Compound, Symmetry, System, Functional, Surface energy [J/m2]
YCu4Zr3, Im-3m, (310) surface, ML-DFT (r2SCAN), 1.7
Li4HfTe4, I-42m, (110) surface, ML-r²SCAN+rVV10, 0.3
hexagonal GeS2 (germanium disulfide), P63mc, (0001) slab, ML-DFT (r2SCAN), 0.0
monoclinic Te2C3Se2(001) surface, P21/m, -, ML-DFT (r2SCAN), 0.1
trigonal platinum aluminum germanide (Pt2Al2Ge), P-3m1, (01-12) slab, ML-DFT (r2SCAN), 1.1
Sr9YTa9O33, P4/mmm, (100) surface, ML-DFT (r2SCAN), 1.2
monoclinic Rb4La4Os7SnO28(001) surface, Cm, -, ML-DFT (r2SCAN), 0.4
hexagonal Co5Te16Pt3(10-13) surface, P63mc, -, ML-DFT (r2SCAN), 0.5
tetragonal Ba3Ca2Sc2As2O5(101) surface, I4/mmm, -, ML-DFT (r2SCAN), 0.9
Ag3Sb, Fm-3m, (100) surface, ML-DFT (r2SCAN), 0.6
ZnAlPTe, R3m, (0001) surface, ML-r²SCAN+rVV10, 0.8
ZrNb2Cu9, R-3m, (10-14) surface, ML-DFT (r2SCAN), 2.0
monoclinic Cd2Si2Sb3P(30-1) surface, C2, -, ML-DFT (r2SCAN), 0.6
cubic NTc(100) surface, Pm-3m, -, ML-DFT (r2SCAN), 1.7
Rb2CdSnTe4, I-42m, (103) surface, ML-r²SCAN+rVV10, 0.4
tetragonal Mg6Zr3Sc2Zn5Ga4(112) surface, P4/mmm, -, ML-DFT (r2SCAN), 1.3
orthorhombic Pb2LuSbO6(101) surface, Imm2, -, ML-DFT (r2SCAN), 0.9
tetragonal ZnIn2GeP4(102) surface, I-42m, -, ML-r²SCAN+rVV10, 0.9
cubic lithium bismuth lead selenide (LiBiPbSe3), Fm-3m, (110) slab, ML-r²SCAN+rVV10, 0.4
tetragonal Nd-Zn-Ga compound NdZn2Ga2(001) surface, I4/mmm, -, ML-DFT (r2SCAN), 1.4
Rh2NiB2, Immm, (112) surface, ML-DFT (r2SCAN), 2.0
cubic palladium yttrium sulfide (Pd3Y2S2), I213, (211) slab, ML-r²SCAN+rVV10, 1.2
rhombohedral silver tin telluride (Ag4Sn2Te5), R-3m, (10-17) slab, ML-r²SCAN+rVV10, 0.4
tetragonal Sc12InCuSe11S9(112) surface, P-4m2, -, ML-DFT (r2SCAN), 0.6